Machine-learning estimates, not calculations

cubic RbI (110)/rhombohedral BaNiF6 (11-20) junction | ML-estimated r2SCAN+rVV10 | interface separation energy 0.4 J/m^2
Pu2C3-type Y2C3 (110)/cubic InAs (110) junction | ML-estimated r2SCAN+rVV10 (remark: this method failed a lab check: work of separation) | interface separation energy 1.62 J/m^2